# Surrogate-model predictions for known or invented materials (not calculations)

[ML-r²SCAN+rVV10 with HSE06 band edges] I-4 BAsO4(100) on Fdd2 PtF4(010): conduction band offset E_c(BAsO₄) − E_c(PtF₄) = 2.0 eV
[ML-r²SCAN] La-Ir-In compound LaIrIn (space group C2/m): imaginary part of the dielectric function at 633 nm = 17